ML estimates for possibly hypothetical materials (not simulated directly)

Crystal & Space group & System & Functional & Remark & Defect formation energy at mid-gap [eV] \\
\hline
LaCaPO & P4/nmm & P vacancy, in the growth that favours it most & ML-r2SCAN with HSE06 band edges & further charges may be stable & -0.26 \\